{"compound": "amorphous P21.4Y10.1O68.6", "method": "ML-r2SCAN+rVV10", "remark": "a learned potential made the glass", "tensile modulus [GPa]": 61}
{"compound": "amorphous Sn47Ni22Hf18In13 oxide", "method": "ML-r2SCAN+rVV10", "remark": "a learned potential made the glass", "tensile modulus [GPa]": 127}
{"compound": "amorphous Zr16Nb11.6Ti3.8O68.6", "method": "ML-r2SCAN+rVV10", "remark": "a learned potential made the glass", "tensile modulus [GPa]": 112}
{"compound": "amorphous Hf62Nb28Y10 oxide", "method": "ML-r2SCAN+rVV10", "remark": "a learned potential made the glass", "tensile modulus [GPa]": 125}
{"compound": "amorphous Si73B18Al9 oxide", "method": "ML-r2SCAN+rVV10", "remark": "a learned potential made the glass", "tensile modulus [GPa]": 59}
{"compound": "amorphous tin-germanium-selenium-sulfur (9 at.% Sn, 45 at.% Ge, 27 at.% Se and 19 at.% S)", "method": "ML-r2SCAN+rVV10", "remark": "a learned potential made the glass", "tensile modulus [GPa]": 36}
{"compound": "amorphous Si35.6Ca5.3O24.2N34.9", "method": "ML-r2SCAN+rVV10", "remark": "a learned potential made the glass", "tensile modulus [GPa]": 156}
{"compound": "amorphous Al16.2Ge13.7Zr6.1O64", "method": "ML-r2SCAN+rVV10", "remark": "a learned potential made the glass", "tensile modulus [GPa]": 114}
{"compound": "amorphous iron-niobium-boron (74 at.% Fe, 6 at.% Nb and 20 at.% B)", "method": "ML-DFT (r2SCAN)", "remark": "a learned potential made the glass; the modulus is about 15% above a fully relaxed glass's", "tensile modulus [GPa]": 172}
{"compound": "amorphous Co50B24W26", "method": "ML-DFT (r2SCAN)", "remark": "a learned potential made the glass; the modulus is about 15% above a fully relaxed glass's", "tensile modulus [GPa]": 224}
{"compound": "amorphous oxygen-hydrogen (94 at.% O and 6 at.% H, 1.737 g/cm3)", "method": "ML-r2SCAN+rVV10", "remark": "a learned potential made the glass", "tensile modulus [GPa]": 41}
{"compound": "amorphous Ni68Mo25W7", "method": "ML-DFT (r2SCAN)", "remark": "a learned potential made the glass; the modulus is about 15% above a fully relaxed glass's", "tensile modulus [GPa]": 156}
{"compound": "amorphous Ta11.9Al9.9Ti9.2Si2O67", "method": "ML-r2SCAN+rVV10", "remark": "a learned potential made the glass", "tensile modulus [GPa]": 108}
{"compound": "amorphous germanium-arsenic-tellurium (42 at.% Ge, 11 at.% As and 47 at.% Te)", "method": "ML-r2SCAN+rVV10", "remark": "a learned potential made the glass", "tensile modulus [GPa]": 28}
{"compound": "amorphous 31.1B2O3-20.5Al2O3-37.9HfO2-10.6BaO (mol%)", "method": "ML-r2SCAN+rVV10", "remark": "a learned potential made the glass", "tensile modulus [GPa]": 86}
{"compound": "amorphous Zr65Ti26Ba9 oxide", "method": "ML-r2SCAN+rVV10", "remark": "a learned potential made the glass", "tensile modulus [GPa]": 119}